- monoclinic IrGaCl<sub>6</sub> in C2: ML-hybrid DFT (HSE06) predicted band gap 3.8 eV
- Fm-3m PbSe(110) on Pn-3m Cu2O(110): ML-r²SCAN+rVV10 with HSE06 band edges valence-band offset (PbSe minus Cu<sub>2</sub>O) 0.3 eV